Values estimated by a neural network for possibly hypothetical materials (not simulated directly).

cubic GdPd6Sn (space group Fm-3m); ML-r2SCAN meta-GGA; reflectivity (450 nm): 57.0 %